Machine-learning estimates, not calculations

- Immm V3B4(001) on P63/mmc Tb(0001): ML-r2SCAN+rVV10 work of separation per unit area 3.6 J m⁻²
- NbIr(100)/MgAg(110) interface: ML-r2SCAN+rVV10 work of separation per unit area 3.35 J m⁻²
- Ni3Sn4(20-1)/BiAlO3(11-20) interface: ML-r2SCAN+rVV10 (remark: this method failed a lab check: work of separation) work of separation per unit area 1.19 J m⁻²
- Pm-3m AuZn(110) on Fm-3m BaF2(110): ML-r2SCAN+rVV10 (remark: this method failed a lab check: work of separation) work of separation per unit area 0.63 J m⁻²
- Pm-3m NbIr3(100) on P-4m2 AlGaAs2(100) [zincblende (110)]: ML-r2SCAN+rVV10 (remark: this method failed a lab check: work of separation) work of separation per unit area 3.49 J m⁻²
- TaN(11-20) [P-62m]/Ba2In2O5(100) interface: ML-r2SCAN+rVV10 (remark: this method failed a lab check: work of separation) work of separation per unit area 2.07 J m⁻²
- Pt3Si(110)/KO(111) interface: ML-r2SCAN+rVV10 (remark: this method failed a lab check: work of separation) work of separation per unit area 0.73 J m⁻²
- IrSi(101)/BaAl2Te4(100) interface: ML-r2SCAN+rVV10 (remark: this method failed a lab check: work of separation) work of separation per unit area 0.69 J m⁻²
- BaO2(001)/NiO(100) interface: ML-r2SCAN+rVV10 work of separation per unit area 0.76 J m⁻²
- Ti2AlC(0001)/CuBSe2(101) interface: ML-r2SCAN+rVV10 (remark: this method failed a lab check: work of separation) work of separation per unit area 2.97 J m⁻²
- CdBr2(0001)/InGaO3(10-10) interface: ML-r2SCAN+rVV10 work of separation per unit area 0.25 J m⁻²
- Ru5Si3(110)/NbIr3(110) interface: ML-r2SCAN+rVV10 work of separation per unit area 5.74 J m⁻²
- P63/mmc Be(0001) on I4/mmm K2HgO2(001): ML-r2SCAN+rVV10 (remark: this method failed a lab check: work of separation) work of separation per unit area 0.56 J m⁻²
- DyH2(111)/BiI3(0001) interface: ML-r2SCAN+rVV10 (remark: this method failed a lab check: work of separation) work of separation per unit area 0.72 J m⁻²
- Cu(111) on Mg-ended MgB2(0001) (aluminium diboride structure): ML-r2SCAN+rVV10 (remark: this method has passed no lab check, and failed one on pairs that react) interface separation energy 2.82 J m⁻²
- BaZrO3(100)/Si(110) interface: ML-r2SCAN+rVV10 work of separation per unit area 1.14 J m⁻²